Values estimated by a neural network for real and hypothetical materials (not simulated directly)

Ba4In3Te13Rh2 (P21/c) / ML-r2SCAN+rVV10 / root-mean-square Fermi velocity: 2.77 ×10⁵ m/s
La2ScCu6 (P6/mmm) / ML-DFT (r2SCAN) / root-mean-square Fermi velocity: 4.97 ×10⁵ m/s
Sr4AgBi8 (Pmm2) / ML-r2SCAN+rVV10 / root-mean-square Fermi velocity: 7.46 ×10⁵ m/s
Sc4PtGe3 (Pmm2) / ML-DFT (r2SCAN) / root-mean-square Fermi velocity: 3.35 ×10⁵ m/s
YMg2Ga2 (I4/mmm) / ML-DFT (r2SCAN) / root-mean-square Fermi velocity: 7.27 ×10⁵ m/s
K2CoTe3O12 (Cmmm) / ML-DFT (r2SCAN) / root-mean-square Fermi velocity: 1.33 ×10⁵ m/s
ScSn2Au (Cmcm) / ML-DFT (r2SCAN) / root-mean-square Fermi velocity: 6.15 ×10⁵ m/s
Pt2Sb3 (C2/m) / ML-DFT (r2SCAN) / root-mean-square Fermi velocity: 6.90 ×10⁵ m/s
YSc3V16C8 (P-3m1) / ML-DFT (r2SCAN) / root-mean-square Fermi velocity: 1.95 ×10⁵ m/s
Ti4Cr3Co5 (Amm2) / ML-DFT (r2SCAN) / root-mean-square Fermi velocity: 1.50 ×10⁵ m/s
MnZn9CuAg (P-3m1) / ML-DFT (r2SCAN) / root-mean-square Fermi velocity: 8.7 ×10⁵ m/s
SmPt4Zn (F-43m) / ML-DFT (r2SCAN) / root-mean-square Fermi velocity: 5.29 ×10⁵ m/s
Yb8Y (I4/mmm) / ML-DFT (r2SCAN) / root-mean-square Fermi velocity: 2.25 ×10⁵ m/s
Y2In3Ge3 (Pmmm) / ML-DFT (r2SCAN) / root-mean-square Fermi velocity: 9.0 ×10⁵ m/s
Sb15Ir (Pm-3m) / ML-DFT (r2SCAN) / root-mean-square Fermi velocity: 7.66 ×10⁵ m/s
Mn2Al3Cu3Rh2Au2 (P-31m) / ML-DFT (r2SCAN) / root-mean-square Fermi velocity: 6.13 ×10⁵ m/s
Sr2PdRhS6 (C2/m) / ML-DFT (r2SCAN) / root-mean-square Fermi velocity: 2.22 ×10⁵ m/s
O3Nb4Pd (Pmmm) / ML-DFT (r2SCAN) / root-mean-square Fermi velocity: 4.01 ×10⁵ m/s
Zn4RhTi (C2/c) / ML-DFT (r2SCAN) / root-mean-square Fermi velocity: 3.40 ×10⁵ m/s
MnVI6 (C2/m) / ML-r2SCAN+U+rVV10 / root-mean-square Fermi velocity: 1.74 ×10⁵ m/s
Ca2Ni4Mn3Sn (P-4m2) / ML-DFT (r2SCAN) / root-mean-square Fermi velocity: 3.76 ×10⁵ m/s
ScCoGa2 (P4/mmm) / ML-DFT (r2SCAN) / root-mean-square Fermi velocity: 3.60 ×10⁵ m/s
V2Ti5W (I4/mmm) / ML-DFT (r2SCAN) / root-mean-square Fermi velocity: 2.75 ×10⁵ m/s
Sc2MgZn2 (R3m) / ML-DFT (r2SCAN) / root-mean-square Fermi velocity: 3.64 ×10⁵ m/s
Ba3Sc2SnAs6 (P-3m1) / ML-r2SCAN+rVV10 / root-mean-square Fermi velocity: 4.22 ×10⁵ m/s
Sc8Ti6Sn14Pd7 (R3) / ML-DFT (r2SCAN) / root-mean-square Fermi velocity: 2.02 ×10⁵ m/s
Y12Ni6Rh (Im-3) / ML-DFT (r2SCAN) / root-mean-square Fermi velocity: 1.59 ×10⁵ m/s
Y3Bi3Cu2Al (P-62m) / ML-DFT (r2SCAN) / root-mean-square Fermi velocity: 4.32 ×10⁵ m/s
Ba8Ni3Al (R-3m) / ML-r2SCAN+rVV10 / root-mean-square Fermi velocity: 2.81 ×10⁵ m/s
NdCuGa3 (I4mm) / ML-DFT (r2SCAN) / root-mean-square Fermi velocity: 7.9 ×10⁵ m/s
Sc2SCl2 (P-3m1) / ML-r2SCAN+rVV10 / root-mean-square Fermi velocity: 4.13 ×10⁵ m/s
V12Ge3Si (Pmmm) / ML-DFT (r2SCAN) / root-mean-square Fermi velocity: 1.79 ×10⁵ m/s